ML-r2SCAN+rVV10 predicts that ordered Zr2Sc2ZnTe1.5S1.5 (R-3m, rhombohedral) has an imaginary part of the interband dielectric function at 2 eV of 14.7.
ML-DFT (r2SCAN) gives ZnBa2SbAs (P21/m, monoclinic) a r²SCAN bandgap excluding SOC of 0.62 eV.
ML-DFT (r2SCAN) predicts that RaSrMgWO6 (P-1) has a frequency of the strongest IR mode of 424 1/cm.
ML-DFT (r2SCAN) gives Ru4HfSc3 (I4/mmm, tetragonal) a spectral width of the indefinite-permittivity range of 0.000 eV.
ML-r2SCAN+rVV10 gives TmRbO2 (R-3m, rhombohedral) a largest phonon band gap of 35 1/cm.
ML-DFT (r2SCAN) predicts that RuCr2Hf (F-43m, cubic) has a transport spin polarization of 7 %.
ML-DFT (r2SCAN) gives Ag2Sn8Sr (C2/m, monoclinic) a maximum plasma energy ħω_p of 4.84 eV.
ML-rev-vdW-DF2 predicts that ordered K0.25Na1.75HF3 (P-1, triclinic) has a volume of 11.7 A^3/atom.
ML-DFT (r2SCAN) predicts that Co2ZrGa (P4/mmm) has an interband ε2 averaged over 800–2500 nm of 16.1.
ML-r2SCAN+rVV10 gives ScBa5I5 (C2/m, monoclinic) a D(EF) of 0.488 per eV per atom.
ML-DFT (r2SCAN) predicts that Sc9Al3Hf2 (P1) has a vibrational Helmholtz energy A_vib at 600 K of -145 meV/atom.
ML-r2SCAN+rVV10 shifted to the HSE06 gap gives ErCsSiS4 (P212121, orthorhombic) a direct absorption onset at α = 1 μm⁻¹ of 4.18 eV.
ML-DFT (r2SCAN) predicts that Cu9NiAgPd6 (P-62m) has a maximum plasma energy ħω_p of 5.42 eV.
ML-DFT (r2SCAN) gives AlMnLaGe2 (I-4m2, tetragonal) a vibrational Helmholtz energy A_vib at 298 K of -21 meV/atom.
ML-r2SCAN+rVV10 and r2SCAN predicts that Cs5P5Se12 (Cm, monoclinic) has an infrared intensity sum of 2591 km/mol.
ML-DFT (r2SCAN) gives Ir3PdSb (I4mm, tetragonal) an imaginary part of the interband dielectric function at 0.75 eV of 67.
ML-r2SCAN and r2SCAN+rVV10 gives InBa3Te4Br (I4/mcm, tetragonal) a sub-bandgap reflectance of 0.184.
ML-DFT (r2SCAN) predicts that Hf2CoAsTe (P63/mmc) has an imaginary part of the interband dielectric function at 1 eV of 22.6.
ML-DFT (r2SCAN) gives Ti3Hf7C9 (R-3m, rhombohedral) an imaginary part of the interband dielectric function at 1.5 eV of 13.5.
ML-DFT (r2SCAN) gives zirconium monoboride (P-1, triclinic) a ρ of 6.18 g/cc.
ML-DFT (r2SCAN) gives As2O5 (P21/c) a Young's modulus E of 153 GPa.
ML-DFT (r2SCAN) gives CoZr2PSe (P63/mmc, hexagonal) an imaginary part of the interband dielectric function at 1 eV of 25.1.
ML-hybrid DFT (HSE06) predicts that ErNaO2 (R-3m, rhombohedral) has a sub-bandgap reflectance of 0.081.
ML-DFT (r2SCAN) predicts that a neutral In vacancy in Hf2Zn3In2 (R-3m) has a total magnetic moment difference (cell with one vacancy minus perfect cell) of 0.001 Bohr magnetons.